Within ML-r2SCAN+rVV10, monolayer InSe on Ni(100) is found to have a unrelaxed work of separation of 1.88 J/m². Within ML-r2SCAN+rVV10, monolayer WS2 on CoSi2(110) is found to have a unrelaxed work of separation of 0.45 J/m².